Learned estimates of DFT results:

Task: estimate the ML-r²SCAN result for In₄Al₃ScAc₈O₂₄ (space group P2).
Answer: electronic permittivity 4.30

Task: estimate the ML-HSE result for InBTeS (space group P4/n).
Answer: electronic permittivity 8.9

Q: What does ML-HSE give for In₂Pb₃Cl₈ (space group C2/m)?
A: The electronic permittivity is 3.81.

Task: estimate the ML-r²SCAN result for PbSn₂Pr₂O₈ (space group Fd3̄m).
Answer: electronic permittivity 4.66

Task: estimate the ML-r²SCAN result for SrGe₄O₉ (space group P321).
Answer: electronic permittivity by r2SCAN 3.22

Q: What does ML-HSE give for Zn4BeS5 (space group I-4)?
A: The electronic permittivity is 5.15.

Q: What does ML-HSE give for Mn₃CaO₆ (space group R3)?
A: The electronic permittivity is 5.75.

Q: What does ML-r²SCAN give for SrCaV2BrO6F (space group P-1)?
A: The electronic permittivity is 3.40.